Estimates for ideal, clean interfaces

formula, functional, remark, work of separation [J/m²]
In(101) on litharge-structured PbO(001), ML-predicted r²SCAN+rVV10, this method failed a lab check: a work of adhesion's change between two substrates, 0.39
tetragonal Ba2SnO4(001)/NaCl-type LuN(100) stack, ML-predicted r²SCAN+rVV10, -, 0.67
cubic ZnSe(110)/cubic Ar(100) stack, ML-predicted r²SCAN+rVV10, -, 0.13
Chevrel-phase Mo3Te4(10-11)/cubic BeSe(110) stack, ML-predicted r²SCAN+rVV10, this method failed a lab check: work of separation, 0.29
monoclinic AlNbO4(20-1)/tetragonal RbAgO(110) stack, ML-predicted r²SCAN+rVV10, -, 0.93
TaN(10-10) (P-62m)/rhombohedral GaF3(01-12) stack, ML-predicted r²SCAN+rVV10, this method failed a lab check: work of separation, 2.2
L21 Co2FeAl(100)/monoclinic SrNb2O6(011) stack, ML-predicted r²SCAN+rVV10, this method failed a lab check: work of separation, 0.92
cubic NbC(100)/cubic SrHg(110) stack, ML-predicted r²SCAN+rVV10, -, 1.36
Fd-3m MgSc2S4(110) on F-43m ZnS(110), ML-predicted r²SCAN+rVV10, -, 0.62
Pm-3m PrCd(100) on P63/mmc WS2(0001), ML-predicted r²SCAN+rVV10, this method failed a lab check: work of separation, 1.28
monoclinic NbSb2(001)/SiC(111)A (F-43m) stack, ML-predicted r²SCAN+rVV10, this method failed a lab check: work of separation, 3.51
tetragonal TiAl(001)/cubic BAs(111)A stack, ML-predicted r²SCAN+rVV10, this method failed a lab check: work of separation, 4.11